Surrogate-model predictions

monoclinic HfO2 (P2_1/c), Be-on-Hf substitution adjacent to a Ca-on-Hf substitution / ML-estimated HSE06 / binding energy ((Be_{Hf}-Ca_{Hf})^0 from Be_{Hf}^0 + Ca_{Hf}^0, isolated defects minus complex): 1.64 eV